However they are worded, all statements below give machine-learned estimates of the named method's results, not calculations or measurements. Some random noise has been added.

The ML-r2SCAN number for the segregation energy per atom (most stable interface position minus a position inside the semiconductor) of Ti at an interstitial site at the interface of Ge(110) with an overlayer of Tl (remark: an idealized interface) is -1.39 eV.
At the ML-HSE06 level, the association energy (energy released on pairing, with all species neutral) for Pd at an interstitial site with Ni occupying one Si site as its nearest neighbour in SiGe (F-43m) is 1.8 eV.
Next is the C_i defect as a nearest neighbour of C at a site normally held by O in In2O3, where ML-HSE06 puts the binding energy (separated minus paired, all defects neutral) at 3.0 eV.
Applied to the Sc interstitial at the Si(001) face beneath a layer of amorphous La0.8Si0.2O1.6 (remark: an idealized interface; a learned potential made the glass), ML-r2SCAN gives the segregation energy per dopant atom as -1.71 eV.
For the Zr interstitial at the Si(111) face beneath a layer of YB2 (remark: an idealized interface), we find the ML-r2SCAN minimum segregation energy (interface minus semiconductor interior, at the most favourable site) to be -1.6 eV.
In ML-HSE06, the pair binding strength (energy by which the neutral pair lies below its separate neutral constituents) associated with an interstitial Pt atom next to Cr occupying one Si site in SiGe, ordered as zinc blende (the real alloy is random) is 1.6 eV.
Next is the In(101)/Mo2C(111) (ζ-Fe2N structure) interface with S at 12.2 atoms per nm² (remark: not checked against measurements), where ML-r2SCAN puts the relaxed separation work at 1.40 J/m2.
System: a defect pair in La2O3 (P-3m1) with Si substituting for O next to Cu on the La sublattice; functional: ML-HSE06; binding energy (separated minus paired, all defects neutral): about 3.70 eV.
When a substitutional P atom at the interface of Ni3B on SiGe(110) (remark: an idealized interface) is treated with ML-r2SCAN, the best-site segregation energy (interface minus semiconductor interior) is -0.8 eV.
The predicted binding energy (neutral pair relative to its separate neutral parts, positive if bound) for monoclinic ZrO2 containing one Mg atom in place of a host Zr atom and Bi at a site normally held by O as nearest neighbours, using ML-HSE06, is 4.0 eV.
According to ML-HSE06, the binding energy (energy released when two neutral defects form a neutral pair) for the 1NN complex of Ta substituting for Ge with a single N atom replacing Si in SiGe, ordered as zinc blende (the real alloy is random) equals 2.5 eV.
